{"compound": "HfSr on an amorphous ZrO2 substrate, with 7 interfacial O atoms per nm²", "method": "ML-DFT (r2SCAN)", "remark": "a learned potential made the glass; this method failed a lab check", "EWF [eV]": 3.49}